Estimates, from a fitted model

Columns: ML-estimated average volume per atom [Å^3]; ML-estimated bulk modulus [GPa]; ML-estimated formation enthalpy [eV/atom]
Ca2Sr2P2O | 23.5, 61, -1.87
BiVSrO5 | 15.46, 49.6, -2.41
sodium auride | 21.2, 39.1, -0.28
MgAs2H2F14 | 12.40, 12.8, -2.38
Be3BPO7 | 9.45, 120, -2.90
Mn2YBaC5 | 13.70, 106, -0.28
Co5HfS9 | 15.82, 98, -0.76
Ga2La4H5 | 18.25, 62, -0.69
Pt10Sn3Co9Zr3 | 14.81, 194, -0.51
NaTaGe3O9 | 14.08, 69, -2.24
EuSCl | 23.4, 55, -2.35
Ga2H12C3S7Ru2 | 13.70, 17.2, -0.32
HgLu2EuO5 | 14.18, 132, -3.08
Gd2Ge2O8Zn | 13.23, 124, -2.74
Cs2CeBr6 | 37.6, 13.6, -2.09
Gd3CrCl3O6 | 16.18, 83, -2.94
In2Yb | 26.4, 52, -0.50
LiTaSiRh2O8 | 11.00, 130, -2.18
GdBa2AsO6 | 14.75, 132, -2.96
Hf2H2O3F4 | 10.57, 93, -3.14
LiLa5DyAl3O14 | 12.65, 146, -3.64
VGeRu | 14.13, 195, -0.38
Cs2EuSe8Sn3 | 33.8, 17.4, -0.99
MgIn2 | 23.8, 42.9, -0.13
PbPd2Cu | 15.88, 123, -0.28
Tl2GePbO4 | 18.96, 30.3, -1.28
InPH9I3C3 | 17.62, 9.3, -0.13
AlKHN5 | 13.98, 26.5, -0.25
Cu2FeO2 | 11.49, 118, -0.94
AsNO5 | 12.67, 36.3, -0.67
Rb2NaGaF6 | 14.91, 44.6, -3.12
PbKCS3F | 22.7, 22.1, -0.96